Estimates, from a fitted model

# ML-estimated band gap [eV]; ML-estimated formation enthalpy [eV/atom]; ML-estimated highest phonon frequency [wavenumbers]; ML-estimated bulk modulus [gigapascals]
Na3Bi0.9Sb0.1: 0.21, -0.47, 185, 21.1
LiNdTe2: 1.63, -1.49, 214, 33.4
Al4SnTe7: 1.84, -0.56, 367, 22.9
Hg3Sb0.48Al0.52AsS3: 1.50, -0.30, 456, 33.0
Ba0.75Ag0.25BrF: 3.61, -2.92, 326, 39.2
Br7Cd2Cs3I8Sn2: 2.32, -1.06, 214, 11.2
AsFSe: 2.36, -0.97, 414, 18.3
PPbRbSe4: 1.90, -0.60, 443, 17.0
LaAl0.96Ga0.04O3: 5.65, -3.69, 756, 187
Si0.46Ge0.54: 1.02, -0.04, 446, 85
K0.99Na0.01Ti2IrO6: 1.77, -2.47, 816, 155
EuNa2Sb2Zn: 0.71, -0.71, 204, 29.3
Ag2Mg2O2S2Zn [#139]: 2.34, -1.43, 552, 81
Ga0.02In0.98As: 0.42, -0.29, 226, 58
CsPb2Cl2.05Br2.95: 3.97, -1.36, 195, 15.1
AgCaFTe: 2.46, -2.02, 281, 57
Mg2Se4Si: 3.02, -1.12, 449, 51
NaO7S2Ta: 4.24, -2.01, 1152, 32.2
K2Hf0.1Zr0.9Ge3O10: 4.97, -2.39, 921, 72
AlSe: 2.32, -0.98, 445, 30.1
Hg3N2: 0.90, 0.44, 549, 59
Ba2NdTaO6: 4.36, -3.42, 797, 139
CaZrO1.3S1.7: 2.96, -2.79, 588, 98
K1.9Cs0.1S: 2.32, -1.33, 186, 21.6
Gd3.16Sc0.84S6: 1.76, -2.31, 349, 82
IPS: 2.31, -0.18, 507, 13.2
C2CoF2O2: 3.83, -1.39, 1727, 27.1
AsBr6H4N [#15]: 2.71, -0.34, 1921, 10.9
AgCl4ErGd3H9: 3.12, -1.15, 1366, 52
AgInSe12Si5: 2.10, -0.53, 509, 28.4
DyInS3: 1.85, -1.52, 341, 73
Y2TiNbNi2O6: 0.64, -2.72, 648, 154